Machine-learning estimates, not calculations

estimated HSE06 gives the C_Te substitutional defect immediately neighbouring a single H interstitial in zinc-blende ZnTe (remark: shallow levels aren't counted) a transition level for +1/-1 relative to the VBM of 0.04 eV. ML-predicted HSE06 predicts that the Mg_In-S_O complex in bixbyite In2O3 (remark: shallow levels aren't counted) has a transition level for +3/+1 relative to the VBM of 1.4 eV. estimated HSE06 gives the 1NN complex of the As-on-F substitution with a vacancy left by a missing Ca atom in CaF2 (Fm-3m) (remark: shallow levels aren't counted) a position of the -1/-2 level above the VBM of 5 eV. estimated hybrid DFT (HSE06) gives a pair made of an O-site vacancy and a vanadium interstitial defect in ferroelectric orthorhombic hafnium oxide (remark: shallow levels aren't counted) a (2-/-) thermodynamic transition level above the valence band edge of 5.25 eV.